Surrogate-model predictions

| formula | symmetry | case | functional | result |
|---|---|---|---|---|
| wurtzite GaN | P6_3mc | P_N–Y_Ga pair | estimated DFT-HSE06 | binding energy (positive if they attract) (P_N(0) + Y_Ga(0) → P_N–Y_Ga(0)) -0.44 eV |
| sphalerite ZnSe | - | Cd_Zn–Va_Zn pair | estimated DFT-HSE06 | binding energy (positive if they attract) (Cd_Zn(0) + v_Zn(+1) → Cd_Zn–v_Zn(+1)) 0.28 eV |
| wurtzite AlN | - | Mn_Al–Mn_Al pair | ML-DFT-HSE06 | binding energy (positive if they attract) (between neutral defects) 0.52 eV |
| corundum (Al2O3) | - | Be_Al–Mg_Al pair | ML-predicted DFT-HSE06 | binding energy (positive if they attract) (between neutral defects) 0.88 eV |